These calculated values have been blurred a little, so none is exact.

For Ti-site Fe next to an O vacancy in tetragonal SrTiO3 (I4/mcm) (remark: sensitive to the host's soft mode; the perfect host can distort, which the reference lacks), the (2+/+) double donor level above the valence band expected from approximate r2SCAN meta-GGA is 1.10 eV.
For Al-site Ga next to N-site O in AlN, the (+/−) transition level above the valence band at the approximate HSE06 hybrid DFT level of theory is about 4.36 eV.
In the approximate HSE06 hybrid DFT description of In-site Sn next to a F interstitial defect in InGaZnO4 (P2/m, an ordered alloy) (remark: Sn_In–F_i(+1) is lower with its parts further apart; the host may rearrange around Sn_In–F_i(+1); Sn_In–F_i(0) is lower with its parts further apart; Sn_In–F_i can rearrange into a lower defect), the (+/0) donor level below the conduction band is about 2.33 eV.
With exchange and correlation described by approximate r2SCAN meta-GGA, the E(solute at interface) − E(solute in bulk InP) for C substituting for As or P at the In0.5Al0.5As/InP(001) interface (0.72×10¹⁴ per cm²) is about -0.20 eV.
[approximate r2SCAN meta-GGA] The formation energy of a vacancy for vacancy-mediated Cr diffusion on the Ti sublattice in Ti (P6_3/mmc, hcp) is about 2.21 eV.
